Machine-learning estimates, not calculations

{"formula": "LaPb3(110)/CuInTe2(110) interface", "xc": "estimated r2SCAN+rVV10", "remark": "this method failed a lab check: work of separation", "work of separation [J/m²]": 1}
{"formula": "Ag(111)/tetragonal GeO2(100) interface", "xc": "estimated r2SCAN+rVV10", "remark": "this method failed a lab check: work of separation", "work of separation [J/m²]": 0.66}